Compound; Symmetry; System; Theory; Remark; Result
C12H36Cl2WAs4; I-42m, tetragonal; -; ML-r2SCAN+rVV10; without LO-TO splitting; highest-frequency Γ mode without LO–TO splitting 3130 cm-1
ZnSr2S3; Pnma, orthorhombic; Zn vacancy diffusion, ion charge: 2, path: the easiest; ML-HSE06 on a learned potential's paths; -; diffusion barrier 1.6 eV
InAu3Ag3; Ama2, orthorhombic; -; ML-r²SCAN; -; ΔEf -0.1 eV per atom
CrCuO3F2; P21/m, monoclinic; -; ML-HSE; -; electronic contribution to the dielectric constant 3.8
Pm-3m TbMg (111)/P-4m2 HgCdTe2 (001) [zincblende (100)] interface; -; -; ML-r2SCAN+rVV10; this method failed a lab check; work of separation (WoS) 2.4 J/m^2
Cr2PrB6; Immm, orthorhombic; -; ML-r²SCAN; 4f levels left out; estimated energy gap 0.0 eV
Gd3As2Ru3S5O12; C2221, orthorhombic; -; ML-r2SCAN+rVV10; -; isotopically pure average lattice thermal conductivity at room temperature (r2SCAN, BTE) 2.9 W/(m K)
(11-20) Y2Nb5Sb5Rh3 surface; R3, rhombohedral; -; ML-r²SCAN; -; CO adsorption energy (r2SCAN) -2.5 eV
(2 1 1) Co3Mn4 surface; Pnma, orthorhombic; -; ML-r²SCAN; -; γ_surf 2.3 J/m^2
(1 0 2) SnFeLaCaO6 surface; Pc, monoclinic; -; ML-r²SCAN; -; VBM depth below vacuum 5.1 eV
Sc2S3; Fddd, orthorhombic; S vacancy diffusion, ion charge: -2, path: the easiest; ML-HSE06 on a learned potential's paths; -; diffusion barrier 1.7 eV
Cu2ScAlO2(AsO4)2; P21; -; ML-r²SCAN; -; electron effective mass m* 17 m_e